Estimates, from a fitted model

Columns: ML-estimated bandgap [eV]; ML-estimated bulk modulus [gigapascals]
Na3Ag9(AsS4)4: 2.12 40.0
sodium lithium tin arsenide Na0.06Li0.54Sn2As2: 0.81 42.7
Rb0.25Cs0.75BeSbO4: 4.02 59
Sr2NiSi2O7: 4.99 105
potassium rubidium iodide K0.95Rb0.05I: 5.95 12.1
Te2TlYb: 0.85 33.9
BaLiYSe3: 2.73 44.1
zinc cadmium iodide Zn0.2Cd0.8I2: 3.42 16.1